| Crystal | Space group | Functional | Remark | Result |
|---|---|---|---|---|
| Tl₅GeTiNbTe₈ | P2₁2₁2, No. 18 | ML-r2SCAN+rVV10 | - | shear modulus μ 11.0 GPa |
| CsBr (110) on AlTaO₄ (001) | - | ML-r2SCAN+rVV10 with HSE06 band edges | - | valence band discontinuity ΔEv (positive if higher in the film) 1.20 eV |
| a-Ag₃₅Si₆Te₅₉ | - | ML-r2SCAN+rVV10 | a learned potential made the glass | E_form 0.00 eV atom⁻¹ |
| In0.3125Ga0.6875Sb/In0.6875Ga0.3125As0.5625Sb0.4375 on InAs0.8125Sb0.1875(001) | - | ML-HSE06+SOC | this method failed a lab check | conduction band discontinuity ΔEc (positive if higher in the second layer) -0.49 eV |
| CaHBr | P4/nmm | ML-r2SCAN meta-GGA | - | shear modulus μ 18.4 GPa |
| HAs₂PO₆ | P2₁/c, No. 14 | ML-r2SCAN+rVV10 | - | mh 2.59 m_0 |
| Ba₂Ti₃Sn₄Pb intermetallic | P6̄2m, No. 189 | ML-r2SCAN meta-GGA | - | ωp 1.78 eV |
| a-HfO₂/GaY interface, with 4.5 interfacial O atoms per nm² | - | ML-r2SCAN meta-GGA | a learned potential made the glass; this method failed a lab check | gate electrode EWF 3.45 eV |